# Approximate values from a learned model for known or invented materials

AlMg2VN4 (space group P3121) / ML-DD-RSH-CAM with spin-orbit coupling / estimated E_gap 3.94 eV
Li3Pb2Br6Cl12 (space group P-1) / ML-HSE / estimated E_gap 1.05 eV
SrMgAg4Se4 (space group P31m) / ML-HSE / estimated E_gap 1.10 eV
AgCa2InTe4 (space group I-42m) / ML-HSE / estimated E_gap 2.35 eV
Ti27Ag2Se12S24 (space group P-43m) / ML-HSE / estimated E_gap 0.07 eV
Na3HfSbSi3O12 (space group Cc) / ML-HSE / estimated E_gap 5.42 eV
copper germanium sulfide (space group P-1) / ML-evGW0 / estimated E_gap 0.95 eV
PbMgBr4 (space group P2/m) / ML-HSE06+D3 / estimated E_gap 3.74 eV
CaGa2SnN4 (space group Pc) / ML-G0W0 with spin-orbit coupling / estimated E_gap 2.50 eV
Ba3SeO6 (space group R-3) / ML-HSE / estimated E_gap 4.59 eV
Bi12In19RhO48 (space group R-3) / ML-HSE / estimated E_gap 3.19 eV
BeGaAlSe4 (space group I-4) / ML-DD-RSH-CAM with spin-orbit coupling / estimated E_gap 3.47 eV
RaMg16Mn15Te32 (space group C2) / ML-HSEsol / estimated E_gap 2.57 eV
Pb4AsP3 (space group R-3) / ML-HSE / estimated E_gap 1.01 eV
MgSn7Nb8O28 (space group C2) / ML-HSE / estimated E_gap 2.91 eV
GaFe2GeO6 (space group Imma) / ML-HSE / estimated E_gap 1.43 eV
NbGaB2SO6 (space group P21/c) / ML-G0W0 with spin-orbit coupling / estimated E_gap 3.46 eV
Li4Cu2GeF8 (space group P4/n) / ML-GW (G₀W₀@r2SCAN) / estimated E_gap 4.28 eV
C38H38O2 (space group P-1) / ML-HSE / estimated E_gap 3.20 eV
Zn2AlSbSe2 (space group Imm2) / ML-G0W0 with spin-orbit coupling / estimated E_gap 1.90 eV
Hg8Cd3SnS12 (space group P1) / ML-HSE / estimated E_gap 0.46 eV
SrTl2Po2 (space group P-3m1) / ML-HSE / estimated E_gap 1.09 eV
K3ReClF6 (space group P4/mbm) / ML-GW (G₀W₀@r2SCAN) / estimated E_gap 5.96 eV
MnTa2Te6 (space group C2/m) / ML-HSE / estimated E_gap 0.00 eV
Zr2NbSi5Ru6 (space group Pm-3n) / ML-HSE / estimated E_gap 0.00 eV
Mg3FeRhO6 (space group R-3c) / ML-HSE / estimated E_gap 2.72 eV
V4CoAlB4 (space group Pmm2) / ML-HSE / estimated E_gap 0.00 eV
Li2SnSeS2 (space group Cmc21) / ML-HSE / estimated E_gap 3.02 eV
triclinic CaSi2O5 / ML-GW (G₀W₀@r2SCAN) / estimated E_gap 8.38 eV
Cu2RuO5 (space group P-1) / ML-HSE / estimated E_gap 1.11 eV
In24V7TaO56 (space group Fmm2) / ML-HSE / estimated E_gap 2.88 eV
Sr7Y6SeF30 (space group R-3) / ML-HSE / estimated E_gap 6.32 eV